Machine-learning estimates, not calculations

| Crystal | Space group | Case | Functional | Remark | Result |
|---|---|---|---|---|---|
| magnesium oxide | - | F–Ni complex (Fᵢ–Niᵢ) | surrogate HSE06 | shallow levels aren't counted | ε(+/0) − E_v 2.76 eV |
| rhombohedral perovskite lanthanum aluminate | - | Ga–Mg complex (GaLa–MgAl) | ML-predicted HSE06 | shallow levels aren't counted | ε(2+/+) − E_v 0.2 eV |
| alpha-quartz silica | P3₂21 | Fe–Zr complex (FeSi–ZrSi) | estimated HSE06 | shallow levels aren't counted | ε(+/0) − E_v 0.97 eV |
| ordered Hf₀.₅Zr₀.₅O₂ | Pc | Cd–Lu complex (CdHf–LuHf), an ordered alloy | ML-HSE06 | shallow levels aren't counted | ε(-/3-) − E_v 1.37 eV |
| cubic Y2O3 | Ia-3 | Hf on Y's site next to Zn on Y's site | ML-estimated HSE06 | shallow levels aren't counted | ε(+/0) − E_v 0.84 eV |
| silicon | - | Au–Ni complex (Au_Si–Niᵢ) | ML-HSE06 | shallow levels aren't counted | acceptor ionization energy (0/-) 0.61 eV |
| aluminum nitride | - | Fe–C complex (Fe_Al–Cᵢ) | estimated HSE06 | shallow levels aren't counted | ε(-/2-) − E_v 4.3 eV |
| monoclinic ZrO2 | P21/c | W on Zr's site next to interstitial Na | ML-estimated HSE06 | shallow levels aren't counted | ε(2+/+) − E_v 3.31 eV |
| rutile germanium dioxide | - | La–Cr complex (La_Ge–Crᵢ) | ML-predicted HSE06 | shallow levels aren't counted | acceptor ionization energy (0/-) 3.71 eV |
| gallium arsenide | - | F–Ga complex (F_As–Gaᵢ) | ML-predicted HSE06 | shallow levels aren't counted | ε(+/-) − E_v 1.18 eV |
| 4H-silicon carbide | - | Na–S complex (NaSi–SC) | ML-HSE06 | shallow levels aren't counted | ε(+/0) − E_v 0.71 eV |
| cubic boron arsenide | - | F–Mn complex (Fᵢ–Mnᵢ) | ML-predicted HSE06 | shallow levels aren't counted | acceptor ionization energy (0/-) 1.77 eV |
| indium phosphide | - | Ga–H complex (Ga_P–Hᵢ) | surrogate HSE06 | shallow levels aren't counted | ε(2+/+) − E_v 0.07 eV |
| alpha-alumina | R3̄c | Sn–vacancy complex (SnAl–VO) | ML-predicted HSE06 | shallow levels aren't counted | acceptor ionization energy (0/-) 6.2 eV |
| tetragonal rutile tin dioxide | - | La–Na complex (LaSn–NaSn) | surrogate HSE06 | shallow levels aren't counted | ε(+/0) − E_v 0.5 eV |
| anatase (titanium dioxide) | - | Fe–Sr complex (FeTi–SrTi) | ML-predicted HSE06 | shallow levels aren't counted | acceptor ionization energy (0/-) 1.41 eV |
| baddeleyite-type hafnium oxide | - | Fe–Zr complex (FeHf–ZrHf) | surrogate HSE06 | shallow levels aren't counted | acceptor ionization energy (0/-) 1.14 eV |
| zircon-type ZrSiO₄ | - | Al–Ca complex (AlSi–CaSi) | ML-estimated HSE06 | shallow levels aren't counted | acceptor ionization energy (0/-) 1.14 eV |
| wurtzite BeO | P63mc | Se on O's site next to interstitial H | surrogate HSE06 | shallow levels aren't counted | ε(3+/2+) − E_v 0.39 eV |
| zinc oxide | - | Be–Fe complex (Be_Zn–Feᵢ) | ML-estimated HSE06 | shallow levels aren't counted | ε(2+/+) − E_v 1.53 eV |
| 2H-MoS2 | P63/mmc | Cl on S's site next to interstitial Be | ML-estimated HSE06 | shallow levels aren't counted | ε(2+/+) − E_v 0.42 eV |
| hexagonal La2O3 | P-3m1 | interstitial Li next to interstitial N | surrogate HSE06 | shallow levels aren't counted | ε(4+/3+) − E_v 1.19 eV |
| sinoite (disilicon dinitride oxide) | - | La–Cl complex (La_Si–Clᵢ) | estimated HSE06 | shallow levels aren't counted | ε(+/0) − E_v 0.88 eV |
| CaF2 | Fm-3m | Si on Ca's site next to Ti on Ca's site | ML-predicted HSE06 | shallow levels aren't counted | ε(2-/3-) − E_v 9.33 eV |